Machine-learning estimates, not calculations

Q: What does ML-HSE06 give for a nearest-neighbor pair of a cobalt atom at an interstitial site and an O_N substitution in wurtzite AlN?
A: The binding energy when E_F lies at the conduction band's bottom is 0.9 eV.

Task: estimate the ML-predicted HSE06 result for Li on Si's site next to interstitial K in α-quartz SiO2 (remark: shallow levels aren't counted).
Answer: location of ε(+1/0) above the valence band edge 1.19 eV

Q: What does ML-HSE06 give for a nearest-neighbor pair of substitutional Y on the Al sublattice and Ba substituting for Al in α-Al2O3?
A: The binding energy with the Fermi level at mid-gap is 0.25 eV.

Q: What does surrogate r2SCAN give for Be_int in the +2 charge state in rhombohedral LiTaO3?
A: The activation energy for migration is 0.95 eV.

Task: estimate the surrogate HSE06 result for Ag substituting for B with C occupying one N site as its nearest neighbour in bulk hexagonal BN.
Answer: energy lowering upon pairing, Ag_B(-2) + C_N(-1) → Ag_B–C_N(-3) -1.67 eV

Task: estimate the estimated HSE06 result for F on N's site next to a vacancy of N in wurtzite GaN (remark: shallow levels aren't counted).
Answer: 0/-1 thermodynamic level (from VBM) 3.15 eV

Q: What does ML-estimated HSE06 give for substitutional Y on the Ga site directly beside one Ga atom in an interstitial position in beta-Ga2O3 in C2/m?
A: The binding energy for Y_Ga(0) + Ga_i(+3) → Y_Ga–Ga_i(+3) is 0.31 eV.

Task: estimate the ML-predicted HSE06 result for a nearest-neighbor pair of Zn substituting for Si and Ti replacing a Si atom in silicon.
Answer: complex binding energy for total charge -1 0.58 eV

Q: What does ML-HSE06 give for the N_O-Te_O complex in hafnon, HfSiO4 (remark: shallow levels aren't counted)?
A: The location of ε(+3/+2) above the valence band edge is 1.53 eV.

Q: What does ML-predicted r2SCAN give for interstitially diffusing S with charge +2 in ZnTe in F-43m (zinc-blende)?
A: The hopping barrier for long-range diffusion is 0.76 eV.

Task: estimate the ML-HSE06 result for the S_O-Fe_i complex in rhombohedral LaAlO3.
Answer: stabilization energy of the pair in S_O(+4) + Fe_i(+3) → S_O–Fe_i(+7) -1.48 eV

Q: What does estimated HSE06 give for a nearest-neighbor pair of an O vacancy and Fe at a Sn site in rutile SnO2 (remark: shallow levels aren't counted)?
A: The +1/0 transition level relative to the CBM (downward) is 0.21 eV.

Task: estimate the ML-estimated r2SCAN result for O-site Te with an adjacent O vacancy carrying total charge 0 in HfO2 (polar orthorhombic).
Answer: hopping barrier for long-range diffusion 3.25 eV

Q: What does ML-estimated HSE06 give for a complex of a single Sn atom replacing C and H at an interstitial site at nearest-neighbour separation in 4H-SiC (remark: shallow levels aren't counted)?
A: The transition level below conduction band (+2/+1) is 3.09 eV.

Task: estimate the ML-HSE06 result for a complex of an interstitial Li atom and substitutional Si on the Ge site at nearest-neighbour separation in alpha-quartz GeO2 in P3121.
Answer: binding energy (positive if they attract) (Si_Ge(0) + Li_i(+1) → Si_Ge–Li_i(+1)) -0.06 eV

Q: What does surrogate r2SCAN give for diffusing I interstitials in charge state +3 in SiGe in F-43m (ordered zinc-blende)?
A: The long-range migration barrier is 2.01 eV.